Q: What does ML-r2SCAN+rVV10 with HSE06 band edges give for Sb(0001) on K-ended KMgF3(001) (cubic perovskite structure)?
A: The n-SBH is 5.74 eV.

Task: estimate the ML-r2SCAN+rVV10 with HSE06 band edges result for the Pt (001)/NaCl (110) (rock salt structure) interface.
Answer: n-SBH 3.14 eV